According to ML-DFT (r2SCAN), Rh2B in Fdd2 has an imaginary part of the interband dielectric function at 1.5 eV of 31.3.
At the ML-DFT (r2SCAN) level, BaIrSi3 in I4mm shows an imaginary part of the interband dielectric function at 1.5 eV of 26.8.
According to ML-r²SCAN+rVV10, NiPd3Au4S16 in Cm has an imaginary part of the interband dielectric function at 1.5 eV of 10.8.
According to ML-DFT (r2SCAN), Zr2Au5Al in I4mm has an imaginary part of the interband dielectric function at 1.5 eV of 25.2.
At the ML-DFT (r2SCAN) level, Sc5HfAg4 in P4/mmm shows an imaginary part of the interband dielectric function at 1.5 eV of 12.1.
According to ML-DFT (r2SCAN), Mg4PdZn3 in P4/mmm has an imaginary part of the interband dielectric function at 1.5 eV of 30.0.
According to ML-DFT (r2SCAN), Sc5In2Pd in I4/mcm has an imaginary part of the interband dielectric function at 1.5 eV of 22.7.
At the ML-DFT (r2SCAN) level, ZrTa2Au in Cmcm shows an imaginary part of the interband dielectric function at 1.5 eV of 29.2.